Estimated by a model fitted to DFT

ML-HSE06 predicts that the Al_Hf-Mo_Hf complex in monoclinic HfO2 has a binding energy (Fermi level at mid-gap) of 0.49 eV.

ML-HSE06 predicts that In on Ga's site next to W on Ga's site in wurtzite GaN has a binding energy of the pair in charge state +2 of 0.05 eV.

estimated HSE06 gives Cl at an interstitial site immediately neighbouring substitutional Hf on the C site in 4H-SiC (P63mc) (remark: shallow levels aren't counted) a +1/-1 charge-state transition energy above the VBM of 2.46 eV.

estimated HSE06 gives Li on Si's site next to Re on Si's site in low quartz (SiO2) (remark: shallow levels aren't counted) a transition level above valence band (-2/-3) of 6.95 eV.

estimated HSE06 predicts that Sc occupying one Al site and the Li interstitial side by side in α-Al2O3 (remark: shallow levels aren't counted) has a +1/-1 level relative to the VBM of 6.98 eV.